Estimated by a model fitted to DFT

We ran ML-estimated r2SCAN+rVV10 on the I4$_{1}$/amd Sn(110)/P4/mmm CuAu(101) interface and found that its work of separation is 1.83 J/m².
We ran ML-estimated r2SCAN+rVV10 on Fm-3m Rh(100) on R-3m KLaO2(10-14) (remark: this method failed a lab check: work of separation) and found that its work of separation is 1.19 J/m².
When the interface between Pt(111) and TaN(10$\bar{1}$1) (ε-TaN type) is calculated with ML-estimated r2SCAN+rVV10 (remark: this method has passed no lab check, and failed one on pairs that react), the work of separation is 4 J/m².
When the P6$_{3}$/mmc Tm(10$\bar{1}$0)/I4/mmm MoSi$_{2}$(110) interface is calculated with ML-estimated r2SCAN+rVV10, the work of separation is 3.36 J/m².
When the P$\bar{4}$2$_{1}$c Pd$_{4}$Se(100)/I$\bar{4}$2d MgSiAs$_{2}$(100) interface is calculated with ML-estimated r2SCAN+rVV10 (remark: this method failed a lab check: work of separation), the work of separation is 2.87 J/m².
When the P$\bar{3}$m1 SrMg$_{2}$Sb$_{2}$(0001)/R$\bar{3}$m NaYS$_{2}$(0001) interface is calculated with ML-estimated r2SCAN+rVV10, the work of separation is 0.52 J/m².
When P-3m1 SrMg2Sb2(0001) on Immm Rb2PtS2(011) is calculated with ML-estimated r2SCAN+rVV10, the work of separation is 0.43 J/m².
We ran ML-estimated r2SCAN+rVV10 on the Pnma SrRuO$_{3}$(100)/P4$_{2}$/mnm SnO$_{2}$(100) interface (remark: this method failed a lab check: work of separation) and found that its work of separation is 2.08 J/m².
When Pca21 HfO2(100) on Fm-3m K2PtCl6(100) is calculated with ML-estimated r2SCAN+rVV10, the work of separation is 0.33 J/m².
We ran ML-estimated r2SCAN+rVV10 on Pb(001) on Ti-ended Ti2AlN(0001) (211 MAX structure) (remark: this method has passed no lab check, and failed one on pairs that react) and found that its work of separation is 2.64 J/m².
We ran ML-estimated r2SCAN+rVV10 on P4/mbm Nb3B2(111) on P-3m1 PtTe2(0001) and found that its work of separation is 2.14 J/m².
When the I4$_{1}$/a CaMoO$_{4}$(101)/I$\bar{4}$2d CuInTe$_{2}$(110) interface is calculated with ML-estimated r2SCAN+rVV10, the work of separation is 0.39 J/m².
We ran ML-estimated r2SCAN+rVV10 on the Fd$\bar{3}$m SrPd$_{2}$(100)/Fd$\bar{3}$m YIr$_{2}$(110) interface and found that its work of separation is 2.86 J/m².
We ran ML-estimated r2SCAN+rVV10 on the Pnma Cr$_{3}$C(011)/P6$_{3}$/mmc Nb$_{2}$GaC(0001) interface and found that its work of separation is 5.2 J/m².
When the P6$_{2}$22 TaGe$_{2}$(0001)/R$\bar{3}$m Ba$_{3}$P$_{2}$O$_{8}$(0001) interface is calculated with ML-estimated r2SCAN+rVV10 (remark: this method failed a lab check: work of separation), the work of separation is 0.68 J/m².
When the Pnnm FeSe$_{2}$(001)/R$\bar{3}$m KPrS$_{2}$(10$\bar{1}$4) interface is calculated with ML-estimated r2SCAN+rVV10, the work of separation is 0.6 J/m².